# Values estimated by a neural network for real and hypothetical materials (not simulated directly)

At the ML-r2SCAN meta-GGA level, the Ti-Cu compound TiCu9 [C2/m] shows a maximum plasma energy ħω_p of 4.5 eV.
At the ML-r2SCAN meta-GGA level, Ta3Al3Cr6Os2Pt3 [C2/m] shows a maximum plasma energy ħω_p of 2.2 eV.
According to ML-r2SCAN meta-GGA, the Mg-In-Sn compound Mg3In2Sn4 [C2/m] has a maximum plasma energy ħω_p of 7.2 eV.
At the ML-r2SCAN meta-GGA level, Zr3Ni7As4 (zirconium nickel arsenide) [C2/m] shows a maximum plasma energy ħω_p of 2.4 eV.
At the ML-r2SCAN meta-GGA level, Hf3NiHg2Ga2Al [P-6m2] shows a maximum plasma energy ħω_p of 3.7 eV.
According to ML-r2SCAN meta-GGA, ScIr8P2 [C2/m] has a maximum plasma energy ħω_p of 3.8 eV.
According to ML-r2SCAN meta-GGA, the Sr-Ca-Th-Ir compound Sr9Ca6ThIr4 [P-31m] has a maximum plasma energy ħω_p of 2.2 eV.
According to ML-r2SCAN meta-GGA, MgBi2Se3 (magnesium bismuth selenide) [Immm] has a maximum plasma energy ħω_p of 5.3 eV.